| crystal | symmetry | system | method | E_vac − E_VBM [eV] |
|---|---|---|---|---|
| SrRhF5 | C2/c | (10-2) surface | ML-DFT (r2SCAN) | 6.00 |